{"formula": "Cs₂TlCrCl₆", "sg": "Fm-3m", "xc": "ML-r2SCAN+U+rVV10", "shear modulus [GPa]": 11}
{"formula": "GaO(OH)", "sg": "R-3m", "xc": "ML-vdW-DF-cx", "ΔEf [eV/atom]": -1.6}
{"formula": "Sc₄Pt₃Si", "sg": "Pm", "case": "neutral scandium monovacancy (VSc), Sc-rich limit", "xc": "ML-r2SCAN", "formation energy E_f [eV]": 3.0}
{"formula": "a-Ge₀.₆₄Si₀.₂₂B₀.₁P₀.₀₄", "xc": "ML-r2SCAN", "remark": "a learned potential made the glass", "formation energy per atom [eV/atom]": 0.2}
{"formula": "Hf₆Mn₆P₁₇", "sg": "I-43m", "xc": "ML-r2SCAN", "ΔEf [eV/atom]": -0.8}
{"formula": "P63/mmc NiAs(10-10) on Fm-3m HfO2(110)", "xc": "ML-r2SCAN+rVV10", "remark": "this method failed a lab check", "work of separation [J/m²]": 0.8}
{"formula": "Si(111) with a EuSi₂ overlayer", "xc": "ML-r2SCAN with HSE06 band edges", "remark": "this method failed a lab check", "φBn [eV]": 0.5}
{"formula": "CdIn₂SnP₄", "sg": "I-42m", "case": "(110)-oriented surface", "xc": "ML-r2SCAN", "γ_surf [J/m²]": 0.7}
{"formula": "SrSc₁₂Ni₃BiPt₆", "sg": "C2/m", "xc": "ML-r2SCAN", "ΔEf [eV/atom]": -0.9}
{"formula": "Pm-3m RuAl(111) on Fm-3m Li2Te(111)", "xc": "ML-r2SCAN+rVV10 with HSE06 band edges", "remark": "this method failed a lab check", "φBn [eV]": 1.0}
{"formula": "Sc₃BS₆", "sg": "Cmc2₁", "xc": "ML-r2SCAN", "me* [m₀]": 1.1}
{"formula": "Fd-3m MgAl2O4(111) on P3221 SiO2(10-10)", "xc": "ML-r2SCAN+rVV10", "remark": "this method failed a lab check", "work of separation [J/m²]": 3.5}
{"formula": "Sc₂InSe", "sg": "P6₃/mmc", "case": "(10-10)-oriented surface", "xc": "ML-RPBE", "N adsorption energy (RPBE) [eV]": -1.1}
{"formula": "tetragonal Bi₂O₂Se(101) covered by hexagonal CdSe(0001)A", "xc": "ML-r2SCAN+rVV10", "remark": "this method failed a lab check", "work of separation [J/m²]": 0.6}
{"formula": "ZrFe₃Si₂", "sg": "C2/m", "xc": "ML-r2SCAN", "plasma energy ħω_p [eV]": 1.8}
{"formula": "ordered Mg₀.₅Cd₀.₂₅Zn₀.₂₅S", "sg": "I-42m", "xc": "ML-r2SCAN", "electronic contribution to the dielectric constant": 4.5}
{"formula": "Fe(110) on top of LiAlO₂(100)", "xc": "ML-r2SCAN+rVV10 with HSE06 band edges", "φBn [eV]": 2.3}
{"formula": "a-La₀.₆₃Si₀.₃₇O₁.₆₉", "xc": "ML-r2SCAN+rVV10", "remark": "a learned potential made the glass", "Young's modulus of elasticity [GPa]": 78}
{"formula": "Am₂ZrN₃", "sg": "C2/m", "case": "(10-1)-oriented surface", "xc": "ML-r2SCAN", "work function [eV]": 2.4}
{"formula": "a-Al₀.₅₈La₀.₂₅Ta₀.₁Si₀.₀₇O₁.₆₄", "xc": "ML-r2SCAN", "remark": "a learned potential made the glass", "estimated Eg (with band tails) [eV]": 4.2}
{"formula": "SmMo₂Ge₂Hf", "sg": "P4/mmm", "case": "(103)-oriented surface", "xc": "ML-r2SCAN+rVV10", "γ_surf [J/m²]": 2.0}
{"formula": "cubic PbSe(100) covered by antiperovskite Ti₃AlN(100)", "xc": "ML-r2SCAN+rVV10", "remark": "this method failed a lab check", "work of separation [J/m²]": 1.8}
{"formula": "CaPb₂MgTe₂O₁₂", "sg": "I-42d", "case": "antisite magnesium on the calcium sublattice (MgCa), optimal growth conditions for forming the defect", "xc": "ML-r2SCAN with HSE06 band edges", "remark": "further charges may be stable", "formation energy (EF = Eg/2) [eV]": 0.5}
{"formula": "ordered AgCd₂NdTe₀.₁₂₅S₃.₈₇₅", "sg": "Cm", "xc": "ML-r2SCANh", "remark": "4f levels left out", "estimated energy band gap [eV]": 2.1}
{"formula": "ordered SrMg₀.₅Hg₁.₅Al₂As₁₀", "sg": "Pm", "case": "substitutional oxygen on the arsenic site (OAs)", "xc": "ML-HSE06", "remark": "further charges may be stable", "E(-1/0) - E_VBM [eV]": 0.4}
{"formula": "K₂MgMnF₆", "sg": "P4/mmm", "xc": "ML-r2SCAN+U", "me* [m₀]": 0.5}
{"formula": "Ba2CuWO6", "sg": "Cmc21", "case": "at 300 K", "xc": "ML-r2SCAN+U", "isotope-pure lattice thermal conductivity (LTC) [W/m·K]": 2.5}
{"formula": "Ni2Bi3", "sg": "R-3c", "case": "(11-20) surface", "xc": "ML-RPBE", "N adsorption energy (RPBE) [eV]": 1.3}
{"formula": "C11H12Cl2N2OSe", "sg": "P-1", "xc": "ML-r2SCAN+rVV10", "effective mass (holes) [m₀]": 8}
{"formula": "InAs(110) with a Pd overlayer", "xc": "ML-r2SCAN", "interface energy [J/m²]": -1.1}
{"formula": "BaGa₂Sn₂", "sg": "I4/mmm", "xc": "ML-r2SCAN", "plasma energy ħω_p [eV]": 5.8}
{"formula": "NaScGeSe₄", "sg": "P2₁", "xc": "ML-HSE06", "electronic contribution to the dielectric constant": 6.0}